Machine-learning estimates, not calculations

1. monoclinic HfO2 (P21/c), Cd on Hf's site next to S on O's site: estimated HSE06 hybrid DFT binding energy (positive if they attract) (between neutral defects) 3.74 eV